Estimates, from a fitted model

Each compound, then its ML-estimated formation enthalpy [eV/atom]
Nb2O: -1.4
K2CuPd3Br10: -0.9
Ca5Fe2W3O16: -2.7
ordered Cs0.5K0.5AsO3: -1.8
HoBrO (No. 129): -3.3
Ca3Br5H5: -1.4
Ba2Sb: -1.0
Sr3N2: -0.70
Cd2MgS3: -1.1
Co2S3: -0.53
TiPt2: -0.8
CsBrF4: -1.7
Ti5Al3Ni8: -0.45
NiPb2: -0.02
Au3Ga: -0.12
NaAgS2: -0.58
Tl3SbCl6: -1.0
GeB2: -0.02
Zn(AlF4)2: -3.5
ScNi3: -0.43
LaCl2: -2.5
Rb2Pb2O3: -1.4
SeF4: -1.7
CaMnCoSb3: -0.47